crystal & space group & theory & m$_h$ [m0] \\
\hline
Rb2LiYbF6 & P-1 & ML-DFT-r2SCAN & 31.4 \\
C12H16N6Zn & Fddd & ML-r2SCAN+rVV10 & 6.0 \\
K$_4$SnTe$_2$Se$_2$ & Pnma, orthorhombic & ML-r2SCAN+rVV10 & 1.46 \\
Hf$_2$SiN$_4$ & C2/m, monoclinic & ML-DFT-r2SCAN & 0.95 \\
NbGe$_2$I$_3$Cl$_8$F & C2, monoclinic & ML-r2SCAN+rVV10 & 12.1 \\
InAs$_7$O$_{19}$ & P$\bar{6}$c2, hexagonal & ML-DFT-r2SCAN & 7.8 \\
C22H18F4I2N2O2 & P-1 & ML-r2SCAN+rVV10 & 7.6 \\
NaLiBe$_2$P$_2$ & F$\bar{4}$3m, cubic & ML-r2SCAN+rVV10 & 0.50 \\